- amorphous Mg0.5Sc0.32Si0.18Ox: an ML model of a learned potential mass density (ρ) 3.2 g/cm3
- amorphous Si0.5Y0.34Al0.16Ox: an ML model of a learned potential mass density (ρ) 3.4 g/cm3
- amorphous Ge31As23Te40Se6: an ML model of a learned potential mass density (ρ) 5.1 g/cm3
- amorphous Se0.76S0.12Ga0.06Sb0.06: an ML model of a learned potential mass density (ρ) 4.1 g/cm3
- amorphous Ge0.51Te0.31Sb0.15Si0.03: an ML model of a learned potential mass density (ρ) 5.3 g/cm3
- amorphous Sc0.58Ti0.3Si0.12Ox: an ML model of a learned potential mass density (ρ) 3.8 g/cm3
- amorphous Te0.42As0.3Se0.17Si0.11: an ML model of a learned potential mass density (ρ) 4.7 g/cm3
- amorphous Te0.66Ge0.2Ga0.14: an ML model of a learned potential mass density (ρ) 5.3 g/cm3
- amorphous Si0.5Sc0.36Mg0.1La0.04Ox: an ML model of a learned potential mass density (ρ) 3.1 g/cm3
- amorphous Sr37Si33Ti30 oxynitride with 29% N: an ML model of a learned potential mass density (ρ) 3.8 g/cm3
- amorphous As58Te42: an ML model of a learned potential mass density (ρ) 5.2 g/cm3
- amorphous Sr0.64La0.19Si0.17Ox: an ML model of a learned potential mass density (ρ) 4.5 g/cm3
- amorphous silicon lanthanum oxynitride (Si0.85La0.15O1.676N0.166): an ML model of a learned potential mass density (ρ) 2.9 g/cm3
- amorphous Mg0.56Y0.36Ta0.08Ox: an ML model of a learned potential mass density (ρ) 4.6 g/cm3
- amorphous Se0.4Ge0.39Ga0.14S0.07: an ML model of a learned potential mass density (ρ) 4.6 g/cm3
- amorphous Sr54Al31Si15 oxide: an ML model of a learned potential mass density (ρ) 3.8 g/cm3
- amorphous Ge41Sb26S33: an ML model of a learned potential mass density (ρ) 4.5 g/cm3
- amorphous As14Ge25S61: an ML model of a learned potential mass density (ρ) 2.8 g/cm3
- amorphous As0.4Ge0.26S0.23Se0.11: an ML model of a learned potential mass density (ρ) 4.0 g/cm3
- amorphous S0.77As0.2Si0.03: an ML model of a learned potential mass density (ρ) 2.4 g/cm3
- amorphous Si52Y29Al19 oxide: an ML model of a learned potential mass density (ρ) 3.2 g/cm3
- amorphous Si0.44Al0.29Sc0.19Y0.08Ox: an ML model of a learned potential mass density (ρ) 2.9 g/cm3
- amorphous Si54Mg24Ti22 oxide: an ML model of a learned potential mass density (ρ) 2.7 g/cm3
- amorphous germanium magnesium titanium oxynitride (Ge0.44Mg0.29Ti0.27O1.181N0.353): an ML model of a learned potential mass density (ρ) 3.9 g/cm3
- amorphous Se0.46Ga0.38S0.16: an ML model of a learned potential mass density (ρ) 4.2 g/cm3
- amorphous Mg0.53Al0.33Ta0.14Ox: an ML model of a learned potential mass density (ρ) 4.1 g/cm3
- amorphous Si0.79La0.12Sc0.09Ox: an ML model of a learned potential mass density (ρ) 2.8 g/cm3
- amorphous silicon tantalum magnesium oxynitride (Si0.7Ta0.17Mg0.13O1.35N0.403): an ML model of a learned potential mass density (ρ) 3.6 g/cm3
- amorphous Al49Si33Ta18 oxide: an ML model of a learned potential mass density (ρ) 3.6 g/cm3
- amorphous silicon yttrium scandium oxynitride (Si0.75Y0.16Sc0.09O1.685N0.127): an ML model of a learned potential mass density (ρ) 2.9 g/cm3
- amorphous As52Ti34Ta14 oxynitride with 30% N: an ML model of a learned potential mass density (ρ) 4.8 g/cm3
- amorphous Ga oxynitride with 23% N: an ML model of a learned potential mass density (ρ) 4.4 g/cm3